Estimates from a network trained on simulations (not simulated directly)

ML-DFT-r2SCAN run on film of Ta3Be on a-Al2O3, interfacial oxygen 2 nm⁻² (remark: a learned potential made the glass) finished: unrelaxed work of separation = 2.76 J/m²
ML-DFT-r2SCAN run on film of VIr on a-HfO2 (remark: a learned potential made the glass) finished: unrelaxed work of separation = 3.18 J/m²